Machine-learning estimates, not calculations

rhombohedral lithium tantalate, migration of the Co interstitial, charge state +2; ML-estimated DFT-HSE06; migration barrier 1.54 eV